These calculated values have been blurred a little, so none is exact.

For B substituting for Si in atomic layer 2 of the interface between amorphous Ti<sub>0.50</sub>Si<sub>0.50</sub> and Si (site 2, coordinated by 1 Ti and 3 Si, sample 16), the shift in the Schottky barrier for electrons at the approximate r²SCAN (VASP, relaxed) level of theory is about 0.24 eV.
The predicted E<sub>c</sub>(film) - E<sub>c</sub>(substrate) for the defect chalcopyrite ZnAl<sub>2</sub>Se<sub>4</sub>(001)/monoclinic Bi<sub>2</sub>In<sub>4</sub>S<sub>9</sub>(100) heterojunction, using approximate r²SCAN+rVV10 with HSE06 band edges, is about 1.93 eV.
Approximate HSE06 | vacancy-mediated silicon diffusion on the aluminum sublattice in corundum aluminum oxide (q = -2) | barrier to migration along the (0 0 1) plane | about 2.52 eV
Question: For Al<sub>Zr</sub>-La<sub>Zr</sub> in baddeleyite (zirconium dioxide) (remark: the host may rearrange around Al_Zr–La_Zr(0)), what is the association energy (energy cost of separating the pair) for neutral defects in approximate HSE06? Answer: about 2.32 eV.
If you need the E<sub>v</sub>(first layer) - E<sub>v</sub>(second layer) for LaYO3/Ba0.5Pb0.5ZrO3 on LaYO3(001), approximate dielectric-dependent hybrid+SOC gives about -0.75 eV.
